{"compound": "Pt2Pd5Fe5", "space_group": "C2/m, no. 12", "system": "(001) face", "method": "ML-r2SCAN", "surface energy [J/m2]": 1.86}
{"compound": "SrGa2Sn2S8", "space_group": "P21/c", "system": "Ga vacancy", "method": "ML-r²SCAN with HSE06 band edges", "remark": "further charges may be stable", "transition level above valence band (0/-1) [eV]": 1.40}
{"compound": "InAs/GaAs0.75P0.25 on In0.375Al0.625As(001)", "method": "ML-HSE06 with spin–orbit coupling", "remark": "this method failed a lab check", "hole barrier from the first layer into the second [eV]": 0.13}
{"compound": "ScPt2Sn", "space_group": "Fm-3m", "system": "(210) surface", "method": "ML-r2SCAN", "work function [eV]": 4.13}
{"compound": "KIBr4", "space_group": "I4/mcm, no. 140", "system": "(100) face", "method": "ML-r2SCAN", "ionization energy [eV]": 6.75}
{"compound": "Ga3Si5Ag12Ge10", "space_group": "P4mm, no. 99", "method": "ML-r2SCAN", "plasma frequency [eV]": 3.70}
{"compound": "LaTl3Br6", "space_group": "P4_32_12, no. 96", "method": "ML-HSE06", "predicted band gap [eV]": 4.16}
{"compound": "P4/mbm YB4(001) contact to Pnma Sr2GeO4(100)", "method": "ML-r²SCAN+rVV10 with HSE06 band edges", "remark": "this method failed a lab check", "electron barrier [eV]": 0.61}
{"compound": "Ti3Ir on InGaAs2(001)", "method": "ML-r²SCAN with HSE06 band edges", "remark": "this method failed a lab check", "electron barrier [eV]": -0.12}
{"compound": "GaYBa2Te5", "space_group": "Cmc2_1, no. 36", "system": "Te-on-Ga antisite defect (Te_{Ga})", "method": "ML-r²SCAN+rVV10 with HSE06 band edges", "remark": "further charges may be stable", "transition level above valence band (0/-1) [eV]": 0.70}
{"compound": "InP/AlGaAs (Al fraction 0.6875), pseudomorphic on InP(110)", "method": "ML-HSE06 with spin–orbit coupling", "remark": "this method failed a lab check", "hole barrier from the first layer into the second [eV]": -0.23}
{"compound": "VSn2La12LiO24", "space_group": "R3, no. 146", "system": "missing O atom (Va_{O}), under the most favorable growth conditions for the defect", "method": "ML-r²SCAN with HSE06 band edges", "remark": "further charges may be stable", "formation energy with Fermi level in mid gap [eV]": 1.60}
{"compound": "SrZrO3/BiAl0.5Y0.5O3, pseudomorphic on AgNbO3(001)", "method": "an ML model of a dielectric-dependent hybrid with spin–orbit coupling", "remark": "this method failed a lab check", "electron barrier from the first layer into the second [eV]": -1.33}
{"compound": "AlSc5", "space_group": "Cmcm, no. 63", "system": "(010) face", "method": "ML-r2SCAN", "surface energy [J/m2]": 1.25}
{"compound": "Sc(0001) bonded to Nb-terminated Nb2AlC(0001) (211 MAX structure)", "method": "ML-r²SCAN+rVV10", "remark": "this method failed a lab check", "work of separation [J/m²]": 3.69}
{"compound": "Ni(001) on SnO(001) (litharge structure)", "method": "ML-r²SCAN+rVV10 with HSE06 band edges", "electron barrier [eV]": -0.11}